Machine-learning estimates

* YAgInZn (space group Pmmm, no. 47): ML-r2SCAN imaginary part of the dielectric constant due to interband transitions at 1.5 eV 26.5
* Sr2AcYZn10Pt (space group P2/m): ML-r2SCAN imaginary part of the dielectric constant due to interband transitions at 1.5 eV 21.8
* Ba$_{5}$Cd$_{2}$P$_{4}$O$_{2}$ (space group C2/m, no. 12): ML-r2SCAN+rVV10 energy offset between the first and second valence bands 0.116 eV
* Al3Zn11Ge2As10P3 (space group C2): ML-r2SCAN optical birefringence 0.029
* PdPb$_{2}$Te (space group Amm2, no. 38): ML-r2SCAN+rVV10 average volume per atom 26.8 Å³ per atom
* Ca$_{4}$GeTe$_{5}$ (space group I4/mmm, no. 139): ML-r2SCAN+rVV10 speed of sound (transverse waves) 2.45 km s⁻¹
* BiGdO$_{2}$I$_{2}$ (space group P4mm, no. 99): ML-r2SCAN+rVV10 shifted to the HSE06 gap refractive index at 589 nm (E ⊥ c) 2.62
* BaAg$_{2}$F$_{8}$ (space group I-4, no. 82): ML-r2SCAN phonon free energy F$_{ph}$(50 K) 45.3 meV atom⁻¹
* V$_{2}$CoRu$_{2}$ (space group P2$_{1}$/m, no. 11): ML-r2SCAN phonon free energy F$_{ph}$(1000 K) -333 meV atom⁻¹
* Li2SbVO6 (space group P-3m1): ML-r2SCAN E$_{coh}$ 4.82 eV/atom
* Sr$_{7}$LiBe$_{8}$H$_{31}$ (space group P-1, no. 2): ML-r2SCAN pressure coefficient of the band gap dE_g/dP -24 meV/GPa
* Ta$_{2}$SbO$_{7}$ (space group P1, no. 1): ML-r2SCAN with spin–orbit coupling spin-orbit-induced spin splitting in the valence band 6.44 meV